Machine-learning estimates for possibly hypothetical materials:

(Ta2O5)0.637(TiO2)0.23(Sc2O3)0.106(La2O3)0.027 glass by ML-r2SCAN+rVV10 (remark: a learned potential made the glass) → formation energy -3.17 eV/atom
monolayer Bi2Se3 on a Nb2CS2 electrode by ML-r2SCAN+rVV10 with HSE06 band edges (remark: this method failed a lab check) → electron barrier 0.17 eV
CaCo on amorphous HfSiO4 by ML-r²SCAN (remark: a learned potential made the glass; this method failed a lab check) → effective work function 3.66 eV
Sb2S6O21 [P-1], N on O's site, in the growth that favours it most by ML-r2SCAN+rVV10 with HSE06 band edges (remark: further charges may be stable) → formation energy with Fermi level in mid gap 1.70 eV
ZrAg2Sn [#225] by ML-r²SCAN → formation energy -0.09 eV/atom
ZrTa3B4 [#139], V_B migration, path: the easiest by ML-r2SCAN on a learned potential's paths → migration barrier 2.42 eV
Hg5S4Se(11-20) surface [#160] by ML-r2SCAN+rVV10 → surface energy 0.31 J/m2
Pt3O(021) surface [#36] by ML-GGA-PBEsol → surface energy 1.19 J/m2
W(110)/CuAlO2(01−12) by ML-r2SCAN+rVV10 with HSE06 band edges → electron barrier 1.86 eV
Al7InSb2P2 [#139] by ML-r²SCAN → plasma frequency 4.05 eV
MgF2(110)/WO3(001) heterojunction by ML-r2SCAN+rVV10 with HSE06 band edges → valence offset (film less substrate) -2.09 eV
(SrO)0.534(La2O3)0.242(ZrO2)0.224 glass by ML-r²SCAN (remark: a learned potential made the glass) → static dielectric constant 20.0
Ba2Bi2O5 [P21/c], Pb on Bi's site by ML-HSE (remark: further charges may be stable) → transition level above valence band (0/-1) 0.74 eV
CaCuAl [#57], neutral V_Cu defect, Cu-rich by ML-r²SCAN → formation energy 1.03 eV
InGaAs (In content 93.75%)/In0.1875Al0.8125As0.6875Sb0.3125, pseudomorphic on InAs(001) by ML-HSE06 with spin–orbit coupling (remark: this method failed a lab check) → hole barrier from the first layer into the second -0.03 eV
Y2CuIn3 [#25] by ML-r²SCAN → predicted band gap 0.00 eV
RbEr2Cu3S5 [#63], Cu_Rb defect by ML-HSE (remark: further charges may be stable; 4f levels left out) → transition level above valence band (+1/0) 0.08 eV
Dy2O3(110)/GeSb2Te4(0001) heterojunction by ML-r2SCAN+rVV10 with HSE06 band edges (remark: 4f levels left out) → valence offset (film less substrate) -1.79 eV
Mg2HfRh4Sn [#123] by ML-r²SCAN → predicted band gap 0.00 eV
SmMg3In5Sn3(112) surface [#123] by ML-r²SCAN → work function 3.89 eV
Li2Pt(IO3)6 [#143], Pd_i defect by ML-HSE (remark: further charges may be stable) → transition level above valence band (0/-1) 2.68 eV
Ga2Ag3Ir5Ru2Pt3 [#123] by ML-r2SCAN+rVV10 → formation energy -0.12 eV/atom
Mg3Zr3Zn12Si4Pd6 [P6/mmm], (11-21) surface by ML-r2SCAN+rVV10 → work function 4.32 eV
VFe2 [Fd-3m] by ML-r²SCAN (remark: without LO-TO splitting) → highest zone-center phonon frequency 377 cm-1